Surrogate-model predictions

Calculations on YGa₂(0001) on a Ru₂Si(100) substrate with ML-r²SCAN+rVV10 yield a work of separation of 4.3 J/m². Calculations on YZn(110) on a fcc cobalt(110) substrate with ML-r²SCAN+rVV10 yield a work of separation of 3.7 J/m². With ML-r²SCAN+rVV10, we obtain for silver(111) on an yttrium phosphide (100) substrate a work of separation of 1.2 J/m². With ML-r²SCAN+rVV10, we obtain for Co₂MnSi(110) on a silica(101) (P4₃2₁2) substrate (remark: this method failed a lab check: work of separation) a work of separation of 1.5 J/m².